compound & symmetry & method & ρλ product along the best axis [×10⁻¹⁶ Ω m²] \\
\hline
Y4FeCuAs6Pd8 & P6322 & ML-r2SCAN meta-GGA & 25.5 \\